Estimates, from a fitted model

For each compound: ML-estimated formation enthalpy [eV/atom]; ML-estimated shear modulus [gigapascals]; ML-estimated volume per atom [Å^3]; ML-estimated indentation hardness [GPa]; ML-estimated incompressibility [GPa]
Sn-Ru compound SnRu, -0.19, 66, 18.12, 6.2, 143
Ba3AuSe2 (barium gold selenide), -1.76, 18.8, 35.2, 1.32, 35.6
Mg2Se6 (magnesium selenide), -0.70, 19.6, 23.9, 1.74, 33.1
Cs2Pr3Al2Cr3O13, -3.01, 62, 13.82, 10.3, 111
Fe6O13 (iron oxide) (P21/c), -1.21, 64, 10.22, 8.5, 113
Sc2Ge5 (scandium germanide), -0.54, 60, 18.12, 3.57, 89
FeB2O4 (Fd-3m), -2.39, 92, 8.56, 13.5, 194
Dy2Fe2OsS8 (dysprosium iron osmium sulfide), -1.22, 36.2, 19.48, 3.59, 73